Machine-learning estimates, not calculations

| formula | method | remark | work of separation [J/m²] |
|---|---|---|---|
| hexagonal CrSb(10-10)/orthorhombic NiSi(001) interface | surrogate r²SCAN+rVV10 | - | 2 |
| orthorhombic HfSi(001)/rhombohedral AlF<sub>3</sub>(10-14) interface | surrogate r²SCAN+rVV10 | this method failed a lab check: work of separation | 0.73 |
| P4/mmm TiAl(001) on Pa-3 MgTe2(100) | surrogate r²SCAN+rVV10 | this method failed a lab check: work of separation | 2.7 |
| Im-3m Cr(110) on P4/mbm Hf3Ge2(100) | surrogate r²SCAN+rVV10 | - | 3.37 |
| hexagonal VB<sub>2</sub>(10-11)/orthorhombic Ag<sub>2</sub>SO<sub>4</sub>(011) interface | surrogate r²SCAN+rVV10 | this method failed a lab check: work of separation | 1.22 |
| P-31c Ti6O(0001) on P63/mmc Li3As(10-10) | surrogate r²SCAN+rVV10 | this method failed a lab check: work of separation | 1.6 |
| W-terminated W<sub>2</sub>B(001) with a Ti(0001) overlayer | surrogate r²SCAN+rVV10 | this method has passed no lab check, and failed one on pairs that react | 5.64 |
| tetragonal MnIr(112)/TiO<sub>2</sub>(101) (I4<sub>1</sub>/amd) interface | surrogate r²SCAN+rVV10 | this method failed a lab check: work of separation | 1.66 |